Approximate values: calculated results with some random noise added.

Here the transition level ε(+1/0) measured down from the CBM for a defect pair of C-site P and Si-site vanadium in 4H-SiC (P63mc) is given by approximate HSE as about 1.49 eV.
For N in place of Ge or Si at the interface of Si0.75Ge0.25 on Si(110) (1.19×10¹⁴ per cm²) (remark: another sort of site lies lower; the alloy is an ordered stand-in), the band offset shift (Si0.75Ge0.25 − Si) expected from approximate r²SCAN is about -0.01 eV.
Density functional theory with approximate HSE06 + SOC puts the conduction band step from In0.5625Al0.4375P to In0.375Ga0.625P for an Al0.4375In0.5625P/Ga0.625In0.375P heterostructure, strained to GaAs (001) at about -0.14 eV.
We consider F on O's site next to Nb on Zr's site in monoclinic ZrO2 (P21/c), for which the approximate r²SCAN transition level ε(+1/0) measured from the VBM is about 3.88 eV.
The grain boundary segregation energy per defect that approximate r²SCAN (VASP, on a learned potential's structure, cutoff ev: 450, mesh ang: 32, semicore: True) assigns to the Ru (10-12) grain boundary with S at interstitial site 2 is about -1.9 eV.
Using approximate r²SCAN, we find that the rigid work of separation for a film of Ta3Ni on a-Al2O3 (remark: a learned potential made the glass) is about 2.64 J/m2.
Based on approximate r²SCAN, the grain-boundary segregation free energy ΔG_seg for Se in Cu at 800 K is estimated at -0.4 eV.
Turning to migration of the N interstitial in ordered crystalline InGaZnO4 (q = -1), the approximate r²SCAN migration barrier along [0 1 0] amounts to about 1.16 eV.
The entry for the Al0.25Ga0.75As/GaAs(001) heterojunction with an interfacial O_As defect (1.56×10¹⁴ atoms/cm²) records the approximate HSE ΔE_seg (GaAs bulk → interface) as -0.6 eV.
The approximate r²SCAN functional places the 3D migration barrier for vacancy-assisted diffusion of substitutional Ta on Co sites in hcp Co at about 0.32 eV.
Result for a defect pair of O-site N and In-site Sn in bixbyite In2O3 (Ia-3), approximate HSE level, pair binding energy (positive means attraction) for neutral defects: 0.88 eV.
The table lists the approximate HSE pair binding energy (positive means attraction) for neutral defects for Be on Ga's site next to F on N's site in wurtzite GaN (P63mc) as 3.11 eV.
Approximate r²SCAN (VASP, unrelaxed) | sample 2 of the a-Ti0.33(Si,Ge)0.67/Si0.5Ge0.5 contact stack with Sb-for-Ge substitution in the amorphous layer (site 1, local environment: 1 Ti, 4 Ge) | shift in the Schottky barrier for electrons | -0.04 eV
